For BaTiRh₃: ML-estimated Debye temperature ≈ 180 kelvin
Near room temperature, the ML-estimated characteristic Debye temperature of DyI₀.₉₈Br₀.₀₂Al is 250 K.